Compound & Symmetry & Method & Distance to the next valence band [eV] \\
\hline
Y2ONBr & I-4m2 & ML-r²SCAN+rVV10 & 0.332 \\